# Approximate values from a learned model for known or invented materials (not simulated directly)

ML-r²SCAN run on FeTiSb2 (space group P-62m) finished: cohesive energy with SOC = 3.74 eV/atom
ML-r²SCAN run on V₂AgHg₂W₁₀ (space group Cmmm) finished: cohesive energy with SOC = 5.91 eV/atom
ML-r²SCAN run on Ni2ZnSn2 (space group P-3m1) finished: cohesive energy with SOC = 3.45 eV/atom
ML-r²SCAN run on RbPbBi₃S₆ (space group Fdd2) finished: cohesive energy with SOC = 2.82 eV/atom
ML-r²SCAN run on SnFeNiGe2 (space group I-4m2) finished: cohesive energy with SOC = 3.95 eV/atom
ML-r2SCAN+rVV10 run on Sc₃AsTe₃ (space group I4₁32) finished: cohesive energy with SOC = 4.65 eV/atom
ML-r2SCAN+rVV10 run on Sr₅SbS₄ (space group I4/m) finished: cohesive energy with SOC = 4.57 eV/atom
ML-r²SCAN run on BaAs2O6 (space group P-31m) finished: cohesive energy with SOC = 4.71 eV/atom
ML-r2SCAN+rVV10 run on C6H7ClBrNO4 (space group P-1) finished: cohesive energy with SOC = 4.34 eV/atom
ML-r²SCAN run on Zr₁₃Sc₃Ru₁₄Rh₃ (space group Amm2) finished: cohesive energy with SOC = 6.36 eV/atom
ML-r²SCAN run on Rh₂Au₂Pd (space group P-3m1) finished: cohesive energy with SOC = 4.29 eV/atom
ML-r2SCAN+rVV10 run on KAgPS3 (space group C2/m) finished: cohesive energy with SOC = 3.50 eV/atom
ML-r²SCAN run on CaBa2Au4Zn (space group R-3m) finished: cohesive energy with SOC = 3.41 eV/atom
ML-r²SCAN run on Th₅Sc₃Sb₂TeAs₄ (space group P-3) finished: cohesive energy with SOC = 5.22 eV/atom
ML-r²SCAN run on LiPO₃ (space group Cmcm) finished: cohesive energy with SOC = 5.10 eV/atom
ML-r2SCAN+rVV10 run on CsK₂At₃ (space group P-3m1) finished: cohesive energy with SOC = 2.33 eV/atom